1. rhombohedral ScF3 (R-3c, no. 167): ML-r²SCAN direction-averaged coefficient of linear thermal expansion (CLTE) at 300 K 19 ppm/K
2. film of MgSiN2(010) [Pna21] on BiGaO3(100) [Pcca], fit 3: ML-r2SCAN+rVV10 with HSE06 band edges VBM of the film relative to the substrate 0.3 eV
3. Sr–Al–O–N glass (37.5 at.% Sr, 12.5 at.% Al, 37.5 at.% O and 12.5 at.% N): ML-r2SCAN+rVV10 (remark: a learned potential made the glass) density ρ 4.2 g/cm^3
4. Mg6AgIn3 (P21/m): ML-r²SCAN modulus of elasticity in shear 18 GPa
5. orthorhombic SnPd, Sn diffusing interstitially, path: the easiest: ML-r2SCAN on a learned potential's paths activation energy for migration 0.4 eV
6. interface of In0.3125Al0.6875As0.3125P0.6875 with CdS1−xSex (x = 0.4375), coherently strained to (110)-oriented GaAs: ML-HSE06+SOC (remark: this method failed a lab check) CBM of the second layer relative to the first layer -0.8 eV
7. F-43m InAs(110) on I-4 Cu2ZnGeTe4(100): ML-r2SCAN+rVV10 (remark: this method failed a lab check) separation work 0.8 J/m^2
8. InCo12Bi3 (P-31m): ML-r²SCAN (remark: without LO-TO splitting) ω_max(Γ) 280 cm⁻¹
9. Ca3WO6(010) [P21/c] on Y2O3(110) [Ia-3]: ML-r2SCAN+rVV10 (remark: this method failed a lab check) separation work 1.6 J/m^2
10. CuPd(110) on Si3N4(0001) (β-silicon nitride structure): ML-r2SCAN+rVV10 with HSE06 band edges n-type barrier height 4.0 eV
11. Fe3Ir (Pm-3n), neutral Ir vacancy, Ir-rich: ML-r²SCAN energy of formation 2.8 eV
12. monoclinic RuBiSe (P21/c, no. 14), H_i defect: ML-DD-RSH-CAM (remark: further charges may be stable) transition level ε(0/+1) measured from the VBM 0.8 eV